Approximate values: calculated results with some random noise added.

Within the approximate r²SCAN with HSE06 band edges approximation, the Schottky barrier to the valence band for the PtPb₄/diamond(100) contact (remark: this method failed its lab check) takes the value 1.29 eV.
Question: For the Pd₇Se₂(001) [P2₁/c]/WSe₂(0001) [P6₃/mmc] interface (remark: this method failed a lab check: a barrier's change between two metals on one substrate), what is the Schottky barrier to the valence band in approximate r²SCAN+rVV10 with HSE06 band edges? Answer: about 0.41 eV.
For the VRh₃/ZnO(000-1) contact (remark: this method failed its lab check), approximate r²SCAN with HSE06 band edges gives the Schottky barrier to the valence band as 2.01 eV.
For the Schottky barrier to the valence band for the PdAs₂(111) [Pa-3]/SrZn₂As₂(0001) [P-3m1] interface (remark: this method failed a lab check: a barrier's change between two metals on one substrate), the approximate r²SCAN+rVV10 with HSE06 band edges value is about 0.6 eV.
We report the approximate r²SCAN+rVV10 with HSE06 band edges Schottky barrier to the valence band for the CuAl₂(110) [I4/mcm]/SrSnO₃(010) [Pnma] interface (remark: this method failed a lab check: a barrier's change between two metals on one substrate) as 3.94 eV.
Approximate r²SCAN with HSE06 band edges puts the Schottky barrier to the valence band for ScRh on AlGaN2(0001) (remark: this method failed its lab check) at about 2.61 eV.
